Output of a DFT surrogate (not first-principles results).

We ran ML-HSE06 on SnY₄Ge₂ in #122 and found that its predicted bandgap energy is 0.00 eV.

When ZrTl₂Se₃ in #11 is calculated with ML-G0W0 with spin-orbit coupling, the predicted bandgap energy is 1.09 eV.

When Ni₅SbTe₂ in #139 is calculated with ML-HSE06, the predicted bandgap energy is 0.00 eV.

When AuAl₃N₂₀O₅₆ in #5 is calculated with ML-HSE06, the predicted bandgap energy is 3.13 eV.

When Li4TeS in P4/mmm is calculated with ML-HSE06, the predicted bandgap energy is 3.14 eV.

We ran ML-HSE06 on Rb₂ZrAs₂O₈ in #147 and found that its predicted bandgap energy is 6.12 eV.

We ran ML-HSE06 on Ge₃Sc₄O₉S₃ in #161 and found that its predicted bandgap energy is 3.74 eV.

When Sc5ZnCd4AgSe13 in Pmmn is calculated with ML-DD-r2SCANH with spin-orbit coupling, the predicted bandgap energy is 2.01 eV.